Machine-learning estimates, not calculations

cubic TiN (100) grown on rhombohedral NaRhO2 (10-14); ML-predicted r2SCAN+rVV10 (remark: this method failed a lab check: work of separation); work of separation (WoS): 3 J m⁻²
Pm-3m YAg(100) on C2/m NbTe2(10-1); ML-predicted r2SCAN+rVV10; work of separation (WoS): 1.8 J m⁻²
bcc Mo (111) grown on C15 YRh2 (100); ML-predicted r2SCAN+rVV10; work of separation (WoS): 4.1 J m⁻²
tetragonal CuAl2 (110) grown on hexagonal V2AlC (0001); ML-predicted r2SCAN+rVV10; work of separation (WoS): 4.5 J m⁻²
Ce (001) bonded to B-terminated ZrB2 (0001); ML-predicted r2SCAN+rVV10 (remark: this method has passed no lab check, and failed one on pairs that react); interfacial cleavage energy: 5.2 J m⁻²
tetragonal Pd4Se (100) grown on anti-ThCr2Si2-type Gd2BiO2 (001); ML-predicted r2SCAN+rVV10; work of separation (WoS): 3.5 J m⁻²
cubic Nb3Sn (110) grown on fcc Cu (110); ML-predicted r2SCAN+rVV10; work of separation (WoS): 3.7 J m⁻²
P63/mmc Re(10-10) on Pm-3m CoGa(110); ML-predicted r2SCAN+rVV10; work of separation (WoS): 4.1 J m⁻²
tetragonal TeO2 (101) grown on trigonal GaAsO4 (0001); ML-predicted r2SCAN+rVV10; work of separation (WoS): 1.3 J m⁻²
trigonal Ta2C (0001) grown on tetragonal ZrS (001); ML-predicted r2SCAN+rVV10; work of separation (WoS): 2.5 J m⁻²
rhombohedral Sb (0001) grown on rhombohedral LaAlO3 (01-12); ML-predicted r2SCAN+rVV10 (remark: this method failed a lab check: work of separation); work of separation (WoS): 0.6 J m⁻²
B20 PdGa (110) grown on cubic YPd3 (111); ML-predicted r2SCAN+rVV10; work of separation (WoS): 2.9 J m⁻²
TaN (10-10) (P-62m) grown on hexagonal TaB2 (10-11); ML-predicted r2SCAN+rVV10; work of separation (WoS): 3.1 J m⁻²
Pnnm PtGe2(110) on Fm-3m ErSb(100); ML-predicted r2SCAN+rVV10; work of separation (WoS): 1.2 J m⁻²
cubic ScPt (111) grown on hexagonal Sc5Ge3 (0001); ML-predicted r2SCAN+rVV10; work of separation (WoS): 3.5 J m⁻²
A15 Nb3Au (110) grown on fcc Ag (110); ML-predicted r2SCAN+rVV10; work of separation (WoS): 3.1 J m⁻²